ML-DFT (r2SCAN) gives tetragonal Fe2Pd9Sb [P4/mmm, tetragonal] a highest plasma frequency of 2.86 eV.
ML-r2SCAN+rVV10 predicts that Pb2IrTe [P21/m] has a highest plasma frequency of 4.16 eV.